Estimates from a network trained on simulations for materials that may not exist (not first-principles results):

Calculations on AlTe8O6F31 (space group P2/m) with ML-r2SCAN+rVV10 yield a me* of 3.0 m₀.
Calculations on RhBi2 on Ga2AsSb(001) with ML-r2SCAN yield an areal energy density of the interface of 0.58 J m-2.
Calculations on LiCuGePbS4 (space group C2/c) with ML-r2SCAN+rVV10 yield a me* of 0.60 m₀.
With ML-r2SCAN with HSE06 band edges, we obtain for Sc3RuC4 on CdTe(110) (remark: this method failed a lab check) an electron Schottky barrier of -0.07 eV.
Calculations on P-3m1 ZrSe2(0001) on P-3m1 Ba5Nb4O15(0001) with ML-r2SCAN+rVV10 with HSE06 band edges yield a ΔEv (ZrSe2 relative to Ba5Nb4O15) of 0.39 eV.
With ML-HSE06, we obtain for interstitial Se in ordered Cd0.5Hg0.5Se (space group Pna2_1) (remark: further charges may be stable) a donor level (+1/0) above Ev of 0.36 eV.
With ML-r2SCAN+rVV10 with HSE06 band edges, we obtain for a ScVO4(101)/NaInSe2(11-20) stack, lattice match 2 a ΔEv (ScVO4 relative to NaInSe2) of -2.41 eV.
With ML-HSE06, we obtain for the (001) surface of Na4SiO4 (space group P-421c) (from the bulk band edges) an IP of 4.53 eV.
Calculations on non-crystalline Ta0.67Al0.33O2.17 with ML-r2SCAN+rVV10 (remark: a learned potential made the glass) yield a Young's modulus of 98 GPa.
With ML-r2SCAN, we obtain for non-crystalline Si0.52Cu0.31Ni0.17 (remark: a learned potential made the glass) a formation energy E_f of 0.03 eV per atom.
With ML-r2SCAN, we obtain for Cu3Al4PS6 (space group R3) a me* of 0.54 m₀.
Calculations on Nb(110) deposited on ZnSiN2(010), lattice match 2 with ML-r2SCAN+rVV10 with HSE06 band edges (remark: this method failed a lab check) yield an electron Schottky barrier of 1.96 eV.